Predictions of a model fitted to DFT (not first-principles results)

crystal; symmetry; system; functional; remark; result
hexagonal Ba2Ni3Si(11-20) slab; P-6m2; -; ML-r2SCAN; -; vacuum work function 2.52 eV
triclinic InF4O4Se4; P-1; -; ML-r2SCAN+rVV10; -; hole effective mass mh* 4.5 m_0
YPd3/AlGaN2 (0001) interface; -; -; ML-r2SCAN with HSE06 band edges; this method failed a lab check; electron injection barrier 1.95 eV
tetragonal lead hexaselenohypodiphosphate(1 0 1) slab; P4/mnc; from the bulk band edges; ML-HSE06; -; VBM depth below vacuum 5.88 eV